# A fitted model's guesses for materials that may not exist (not simulated directly)

| Crystal | Space group | Method | Result |
|---|---|---|---|
| ScCuZnAs2 | P3m1 | ML-DFT-r2SCAN | Debye temperature θD from the average phonon frequency 294 K |
| La4PdRh | P4/mcc | ML-DFT-r2SCAN | mean interband ε″ (800–2500 nm) 50.2 |
| As3Be3BrLi4O12 | P-43n | ML-r2SCAN shifted to the HSE06 gap | V-number 56.5 |
| Ag2CaHg6 | P-3m1 | ML-DFT-PBEsol | N(EF) 0.337 per eV per atom |
| Sb2Sn2Zn | P63/mmc | ML-r2SCAN+rVV10 | volume-specific absorption cross-section σ_abs/V of a small sphere in H₂O (400–700 nm) 8.70 μm²/μm³ |
| Zn2HfO4 | R-3m | ML-r2SCAN+U | Young's modulus (Y) 123 GPa |
| Al4Ca2Ge2Pt | I4/mmm | ML-DFT-r2SCAN | unscreened Drude plasma energy 2.48 eV |
| AgAuP3 | C2/m | ML-r2SCAN shifted to the HSE06 gap | optical absorption edge at 10 μm⁻¹ (direct transitions only) 1.90 eV |